Machine-learning estimates, not calculations

| Compound | Functional | Remark | Work of separation [J/m²] |
|---|---|---|---|
| Fm-3m CaO (100) with a Pm-3m ScPd3 (110) overlayer | estimated r²SCAN+rVV10 | this method failed a lab check: work of separation | 1.2 |
| R32 Ni3S2 (01-12) with a P4/mmm FePt (001) overlayer | estimated r²SCAN+rVV10 | - | 3.7 |
| P-3m1 CaI2 (0001) with a P4/mbm RbAlF4 (100) overlayer | estimated r²SCAN+rVV10 | - | 0.2 |
| Pnma P2O5 (100) with a P21/c Ba3As14 (010) overlayer | estimated r²SCAN+rVV10 | - | 0.4 |
| Fd-3m CoCr2O4 (110) with a R-3m LiPb (11-20) overlayer | estimated r²SCAN+rVV10 | this method failed a lab check: work of separation | 1.8 |
| Fm-3m HoN(100) on R-3m BaGeF6(11-20) | estimated r²SCAN+rVV10 | - | 0.8 |
| R-3m KPrO2 (10-14) with a P4/nmm Ta2Se (001) overlayer | estimated r²SCAN+rVV10 | this method failed a lab check: work of separation | 0.4 |
| P4/nmm BaZrN2 (001) with a Pmmn Cu3Al (001) overlayer | estimated r²SCAN+rVV10 | this method failed a lab check: work of separation | 1.5 |
| P212121 BaSiO3 (001) with a Cmcm BaPdS2 (010) overlayer | estimated r²SCAN+rVV10 | - | 0.8 |
| Fm-3m Ir2P(100) on Fm-3m Co2FeAl(100) | estimated r²SCAN+rVV10 | - | 6.3 |
| Pnma Ir3Si4(100) on Fm-3m CaSe(100) | estimated r²SCAN+rVV10 | this method failed a lab check: work of separation | 0.8 |
| Cmcm CaAg (010) with a Fd-3m LaRh2 (111) overlayer | estimated r²SCAN+rVV10 | - | 1.9 |
| Cmcm DyCl3 (010) with a P42/mnm SnO2 (110) overlayer | estimated r²SCAN+rVV10 | - | 0.4 |
| Fdd2 Ag2O3 (110) with a Pnma PdSi (111) overlayer | estimated r²SCAN+rVV10 | this method failed a lab check: work of separation | 5.3 |
| Pnma PbBr2 (001) with a P-3m1 Ac2O3 (0001) overlayer | estimated r²SCAN+rVV10 | - | 0.7 |
| F-43m NiMnSb (110) with a Fd-3m HfW2 (100) overlayer | estimated r²SCAN+rVV10 | - | 3.7 |
| Fm-3m Cu(110) on Pm-3m TbMg(111) | estimated r²SCAN+rVV10 | - | 2.7 |
| Pnma Ru2Si(001) on R-3c LaAlO3(01-12) | estimated r²SCAN+rVV10 | this method failed a lab check: work of separation | 1.4 |
| Pm-3m ThRh3 (110) with a Fm-3m NbN (100) overlayer | estimated r²SCAN+rVV10 | - | 3.2 |
| Pcca BiGaO3 (001) with an Im-3m V (110) overlayer | estimated r²SCAN+rVV10 | this method failed a lab check: work of separation | 2.7 |
| P-3m1 PtTe2 (0001) with a P63/mmc Zr (10-10) overlayer | estimated r²SCAN+rVV10 | - | 2.5 |
| P42/mnm GeO2 (101) with a Pm-3m YZn (111) overlayer | estimated r²SCAN+rVV10 | this method failed a lab check: work of separation | 3.4 |
| P-3m1 Nd2O2Se(01-11) on Fm-3m BaO(100) | estimated r²SCAN+rVV10 | - | 0.8 |
| R-3m Al4C3 (0001) with a Pm-3n V3Si (111) overlayer | estimated r²SCAN+rVV10 | this method failed a lab check: work of separation | 2.8 |